Formula & Symmetry & Case & Theory & Remark & Result \\
\hline
Ag$_2$S$_2$SnTe & Imm2 & thulium replacing silver & ML-HSE06 hybrid DFT & further charges may be stable; 4f levels left out & transition level above valence band (+1/0) 0.86 eV \\
amorphous Si76Ba10B8Ir6 oxynitride with 48% N & - & - & ML-r2SCAN meta-GGA & a learned potential made the glass & static dielectric constant 7.6 \\
amorphous As$_{0.21}$Sb$_{0.26}$Se$_{0.53}$ & - & - & ML-r2SCAN+rVV10 & a learned potential made the glass & formation energy -0.10 eV/atom \\
BaCu$_3$Ga & I4mm & - & ML-r2SCAN meta-GGA & - & plasma frequency 4.23 eV \\
Ir$_3$OSc$_3$Ta$_2$ & P6$_3$/mcm & (10$\bar{1}$0) slab & ML-DFT (PBEsol) & - & surface energy 1.94 J/m² \\
Ca$_2$MgMn$_2$Sn$_3$ & Pmmm & - & ML-r2SCAN meta-GGA & - & shear modulus 33.0 GPa \\
O$_8$Ra$_3$V$_2$ & R$\bar{3}$m & - & ML-r2SCAN meta-GGA & without LO-TO splitting & top optical phonon 876 cm⁻¹ \\
Cc Ga2Se3(010) on Fddd RuAl2(101), fit 2 & - & - & ML-r2SCAN+rVV10 with HSE06 band edges & - & valence offset (film less substrate) -1.37 eV \\
AgGd$_3$Ge$_8$Pd$_7$Ru$_6$ & I4/mmm & - & ML-r2SCAN meta-GGA & - & bulk modulus 160 GPa \\
Ac (100) [Fm$\bar{3}$m]/Sr$_4$As$_2$O (001) [I4/mmm] interface & - & - & ML-r2SCAN+rVV10 & this method failed a lab check & work of separation 0.80 J/m² \\
La2Sb on GaN(0001) & - & - & ML-r2SCAN with HSE06 band edges & this method failed a lab check & electron barrier 0.33 eV \\
BaSe & Fm$\bar{3}$m & potassium replacing barium & ML-r2SCAN+rVV10 with HSE06 band edges & further charges may be stable & transition level above valence band (0/-1) 0.32 eV \\
AlFe$_{14}$V & Cmmm & (131) slab & ML-r2SCAN meta-GGA & - & adsorption energy of NH3 by r2SCAN -1.07 eV \\
CaPdF$_6$ (01$\bar{1}$2) [R$\bar{3}$]/WSe$_2$ (0001) [P6$_3$/mmc] interface & - & - & ML-r2SCAN+rVV10 & this method failed a lab check & work of separation 0.27 J/m² \\
Ag$_2$F$_7$Hf & C2/c & - & ML-r2SCAN meta-GGA & - & estimated band gap 0.07 eV \\
amorphous As69Ti23Al8 oxide & - & - & an ML model of a learned potential & - & density 3.60 g/cm³ \\
N$_4$OPa$_2$TeY$_2$ & I4mm & - & ML-r2SCAN+D4 & - & estimated band gap 1.20 eV \\
Al$_3$Cd$_6$K$_2$ & P$\bar{6}$2m & - & ML-r2SCAN meta-GGA & - & plasma energy in r2SCAN 3.71 eV \\
FrK$_2$TaTe$_4$ & I$\bar{4}$2m & - & ML-HSE06 hybrid DFT & - & estimated band gap 1.97 eV \\
PrHg (100) [Pm$\bar{3}$m]/CsPbCl$_3$ (100) [Pm$\bar{3}$m] interface & - & - & ML-r2SCAN+rVV10 & this method failed a lab check & work of separation 1.71 J/m² \\
Bi$_6$O$_{12}$Rh & R$\bar{3}$ & - & ML-r2SCAN meta-GGA & - & hole mass 2.09 m_e \\
Na$_4$Sn & R$\bar{3}$m & - & ML-r2SCAN meta-GGA & - & resistivity at 300 K 59 μΩ cm \\
Cu$_4$GeHfLa$_4$O$_{20}$Y$_4$ & P$\bar{1}$ & - & ML-r2SCAN+U, with HSE06's ε∞ & - & static permittivity 20.2 \\
monolayer ZrNCl on Ti3C2Cl2 & - & - & ML-r2SCAN+rVV10 & - & unrelaxed work of separation 0.23 J/m² \\